Estimated by a model fitted to DFT

crystal, space group, case, theory, remark, result
monoclinic HfO2, P21/c, 1NN complex of substitutional P on the Hf site with the C-on-Hf substitution, estimated HSE06, -, binding energy associated with C_Hf(-2) + P_Hf(-1) → C_Hf–P_Hf(-3) 1.47 eV
α-Al2O3, -, one Sr atom in place of a host Al atom immediately neighbouring substitutional Ga on the Al site, ML-predicted HSE06, shallow levels aren't counted, position of the -1/-3 level above the VBM 7.76 eV
4H-SiC, -, Mg_Si-O_Si complex, surrogate HSE06, -, complex binding energy for total charge -2 0.87 eV